# Machine-learning estimates for real and hypothetical materials

At the ML-r2SCAN shifted to the HSE06 gap level, monoclinic AlCs2F7Zn in C2/m shows a linear absorption coefficient (direct transitions, 589 nm) of 0 per μm.